Estimates, from a fitted model

# ML-estimated band gap [eV]; ML-estimated optical dielectric constant; ML-estimated elastic modulus E [GPa]; ML-estimated highest zone-center phonon frequency [cm^-1]; ML-estimated bulk modulus [gigapascals]
BaPd3O4 0.41 9.5 130 585 149
Al0.69Ga0.31N (P63mc) 4.99 4.40 300 778 203
TiCl1.8Br0.2 1.96 4.21 38 379 22.7
Yb0.92Ce0.08SmSe3 1.24 8.8 77 207 70
Li1.95Na0.05Cd3Se4O12 4.84 3.26 51 841 41.9
CoMoF6 2.41 2.49 49 623 18.1
CuIn0.34Al0.66S2 2.51 5.7 80 462 85
Cs2PdF3.61Cl0.39 2.73 2.28 25 527 22.0
Cu0.97Cd0.03Br2 1.58 5.8 19 270 13.1
Ba6Gd0.59Er1.41Ti4O17 3.89 4.35 150 800 120
LiHg2AlO4 3.09 4.16 78 826 83
Cs2In6Si3Te14 1.38 7.9 26 409 18.5
Ag0.75Li0.25LaTe2 1.30 9.2 54 208 42.3
CsSnCl2.49Br0.51 2.53 4.14 25 122 19.4
Lu0.94Eu0.06PO4 8.53 3.02 180 1087 168
Ag2In2Si0.5Ge0.5S6 2.32 5.8 45 510 40.7
CaHgGeTe4 0.95 10.3 31 252 28.2
Rb2Zn3Sn2S8 2.81 4.43 38 397 24.8
rhombohedral Ga4B6O15 (R3, rhombohedral) 5.70 3.05 210 1383 145
Cu3(OBr)2 (Imma) 1.77 5.4 43 631 34.3
NaSr0.95Ca0.05P3O9 7.57 2.48 73 1237 54
monoclinic Ca2ScNbS6 (P2_1/c, monoclinic) 1.32 7.9 90 414 74
SBrO2 3.77 3.11 16 1173 10.7
CsIn(MoO4)2 4.06 3.06 38 973 24.9
K4Se3 1.53 3.88 24 210 19.8
K1.84Rb0.16SO4 7.48 2.27 37 1162 30.9
La3AgGeSe7 1.98 7.2 72 268 56
Sr2CoCl6 3.83 3.06 36 283 31.6
SnHg7Sb4Br6 1.45 8.1 26 190 24.8
Ba0.94Mg0.06Se 3.35 4.83 57 161 41.5
InSm2S4Br 2.17 6.5 72 328 59
BaSn2S4Se 2.20 6.2 45 357 31.2